ML-r2SCAN+rVV10 predicts that amorphous Se50Na6S44 (remark: a learned potential made the glass) has a density ρ of 3.29 g/cc.